Machine-learning estimates, not calculations

Compound	Space group	Case	Method	Remark	(3+/2+) CTL above the VBM [eV]
wurtzite GaN	P63mc	P on N's site next to Te on N's site	ML-predicted DFT-HSE06	shallow levels aren't counted	0.43